F-43m ZnSe(110) on P-3m1 MgO2H2(0001) by ML-r2SCAN+rVV10 (remark: this method failed a lab check) => work of separation (WoS) 0.2 J m⁻²
YAg (110)/rhombohedral LaAlO3 (10-14) interface by ML-r2SCAN+rVV10 (remark: this method failed a lab check) => work of separation (WoS) 2.0 J m⁻²
Pm-3m TmAu(110) on Fd-3m Gd2Ti2O7(100) by ML-r2SCAN+rVV10 (remark: this method failed a lab check) => work of separation (WoS) 2.1 J m⁻²
Ag (100)/GaP (110) interface by ML-r2SCAN+rVV10 (remark: this method failed a lab check) => work of separation (WoS) 1.2 J m⁻²